ML-r²SCAN+rVV10 with HSE06 band edges predicts that the Te self-interstitial (Te<sub>i</sub>) in Cd<sub>3</sub>Se<sub>2</sub>Te in Cc (in the growth that favours it most) (remark: further charges may be stable) has an energy of defect formation with the Fermi level at the gap centre of 2.05 eV. ML-r²SCAN+rVV10 predicts that V(110) on In2O3(11−20) (corundum structure) (remark: this method failed a lab check) has a W<sub>sep</sub> of 4.29 J m⁻². ML-r²SCAN+rVV10 with HSE06 band edges gives half-Heusler ZrCoBi(100) contacted by hexagonal tungsten carbide (10-10) (remark: this method failed a lab check) a φ<sub>Bn</sub> of 0.55 eV. ML-r²SCAN predicts that Sr2LaRh in P4/nmm has a formation energy of -0.36 eV/atom. ML-r²SCAN+U gives Ge6Ti5O16 in Cmce (remark: without LO-TO splitting) a highest-frequency Γ mode without LO–TO splitting of 851 cm-1. an ML model of a dielectric-dependent hybrid+SOC gives the calcium titanate/BiGa<sub>0.25</sub>Sc<sub>0.75</sub>O<sub>3</sub> heterojunction, strained to Ba<sub>0.5</sub>Pb<sub>0.5</sub>TiO<sub>3</sub> (001) (remark: this method failed a lab check) a valence-band offset (first layer minus the second layer) of -0.85 eV. ML-r²SCAN predicts that As<sub>7</sub>Ca<sub>2</sub>Ga<sub>3</sub> in F-43m has a static ε<sub>r</sub> of 18.3. ML-r²SCAN predicts that PdSiTm (010) in Pnma has an E<sub>vac</sub> − E<sub>F</sub> of 4.00 eV. ML-HSE gives Fe<sub>3</sub>MnO<sub>24</sub>Ti<sub>8</sub> in P1 a predicted VBM–CBM gap of 2.38 eV. ML-r²SCAN+rVV10 gives amorphous Sb<sub>0.36</sub>Se<sub>0.34</sub>S<sub>0.17</sub>P<sub>0.13</sub> (remark: a learned potential made the glass) a density ρ of 4.64 g/cm³. ML-HSE gives BLiS<sub>2</sub> in R3m a high-frequency dielectric constant ε<sub>∞</sub> of 4.92. ML-r²SCAN predicts that Cu<sub>3</sub>LaSr in Cmcm has a bulk modulus B<sub>0</sub> of 47.9 GPa. ML-r²SCAN+rVV10 predicts that P4/mmm NbIr(101) on Pm-3m TmTl(110) (remark: this method failed a lab check) has a W<sub>sep</sub> of 3.17 J m⁻². ML-r²SCAN with HSE06 band edges predicts that a N substitutional on Se (N<sub>Se</sub>) in Ga<sub>2</sub>GeSe in I-42d (in the growth that favours it most) (remark: further charges may be stable) has an energy of defect formation with the Fermi level at the gap centre of 1.70 eV. ML-r²SCAN+rVV10 gives amorphous boron germanium oxynitride (B<sub>0.72</sub>Ge<sub>0.28</sub>O<sub>1.474</sub>N<sub>0.111</sub>) (remark: a learned potential made the glass) a formation energy E<sub>f</sub> of -2.14 eV/atom. ML-r²SCAN predicts that YbGaNi in Cmcm has a predicted VBM–CBM gap of 0.00 eV. ML-r²SCAN with HSE06 band edges predicts that the PtSn<sub>2</sub>/cadmium telluride (001) metal-semiconductor junction (remark: this method failed a lab check) has a φ<sub>Bn</sub> of 0.40 eV. ML-r²SCAN gives the Ta<sub>2</sub>Ni/silicon(001) metal-semiconductor junction, with Ge segregation an interfacial energy per unit area (γ<sub>int</sub>) of 0.37 J m⁻². ML-r²SCAN predicts that Al with Nb in solid solution (700 K) has a free energy change per solute atom on segregation from the bulk to grain boundaries of -0.37 eV. ML-r²SCAN with HSE06 band edges predicts that the ruthenium dioxide/InAlAs<sub>2</sub>(001) metal-semiconductor junction (remark: this method failed a lab check) has a φ<sub>Bn</sub> of 0.87 eV. ML-r²SCAN gives Fe<sub>3</sub>IrSc<sub>4</sub> (10-17) in R-3m an E<sub>vac</sub> − E<sub>F</sub> of 3.39 eV. ML-r²SCAN+rVV10 gives the aluminum(001)–vanadium pentoxide (001) interface (remark: this method failed a lab check) a W<sub>sep</sub> of 2.35 J m⁻². ML-r²SCAN+rVV10 with HSE06 band edges gives orthorhombic AlInN<sub>2</sub>(110) [wurtzite (10-10)] contacted by fcc gold(110) (remark: this method failed a lab check) a φ<sub>Bn</sub> of 0.89 eV. ML-r²SCAN gives CrRbSe<sub>2</sub> (21-31) in R3m (from the bulk band edges) an ionization potential (IP) of 3.75 eV.